Estimates for ideal, clean interfaces

Within ML-estimated r²SCAN+rVV10, cubic Fe(100) on top of cubic Nb(111) is found to have a work of separation of 4.5 J/m².